| Crystal | Space group | Case | Method | Valence band maximum below the vacuum level [eV] |
|---|---|---|---|---|
| Ag2MgSnS4 | I-42m | (001) facet, from the bulk band edges | ML-r²SCAN | 5.41 |
| Ba3MgNb2O9 | P-3m1 | (0001) facet, from the bulk band edges | ML-HSE06 | 4.70 |
| Ba3Sr3Al2As2O6 | P-1 | (100) surface, from the bulk band edges | ML-r²SCAN | 2.37 |
| Cu2CdGeTeS3 | Cm | (010) surface, from the bulk band edges | ML-r²SCAN | 5.47 |
| FrV(SO4)2 | P-3 | (0001) facet, from the bulk band edges | ML-r²SCAN+U | 4.37 |
| Li2SnTeO6 | Pnn2 | (010) facet, from the bulk band edges | ML-HSE06 | 9.04 |
| Mn5ZnPO11 | Cmcm | (041) facet, from the bulk band edges | ML-r²SCAN+U | 5.80 |
| BaNi2Ti2O7 | Cmcm | (111) facet, from the bulk band edges | ML-HSE06 | 6.04 |
| Na3Co(NO2)6 | R-3 | (0001) facet, from the bulk band edges | ML-r²SCAN | 5.71 |
| Rb2WF6 | P-3m1 | (01-12) facet, from the bulk band edges | ML-r²SCAN | 4.76 |
| CsKTlCl3 | Pnma | (211) facet, from the bulk band edges | ML-r²SCAN+rVV10 | 5.69 |
| AuHg2PS4 | Pmn21 | (010) facet, from the bulk band edges | ML-r²SCAN | 5.80 |
| orthorhombic YInO3 | - | (100) facet, from the bulk band edges | ML-r²SCAN+U | 6.34 |
| B2H9C2N6 | Cc | (010) facet, from the bulk band edges | ML-HSE06 | 6.43 |
| Sr5Fe2O8 | I4/mmm | (101) surface, from the bulk band edges | ML-HSE06 | 4.87 |
| MgGeSb2 | I-42d | (110) facet, from the bulk band edges | ML-HSE06 | 4.88 |
| C4H21NO6 | P21/m | (113) facet, from the bulk band edges | ML-r²SCAN | 5.96 |
| Ba2TaO5 | P1 | (101) surface, from the bulk band edges | ML-HSE06 | 5.57 |
| Ba2Ge3O8 | C2/m | (110) facet, from the bulk band edges | ML-r²SCAN | 5.51 |
| MoOBr | Pmmn | (001) facet, from the bulk band edges | ML-r²SCAN+U+rVV10 | 5.93 |
| Rb2S5 | P212121 | (011) surface, from the bulk band edges | ML-r²SCAN+rVV10 | 4.43 |
| CaHgTe2 | Pmc21 | (010) facet, from the bulk band edges | ML-HSE06 | 5.83 |
| MgMo2O6 | Pmn21 | (211) facet, from the bulk band edges | ML-HSE06 | 6.50 |
| In2TaO5 | I4/m | (231) facet, from the bulk band edges | ML-HSE06 | 6.12 |